A fitted model's guesses for possibly hypothetical materials:

1L-PtSe2/HfSiS; ML-r2SCAN+rVV10 with HSE06 band edges (remark: this method failed a lab check); electron barrier 0.76 eV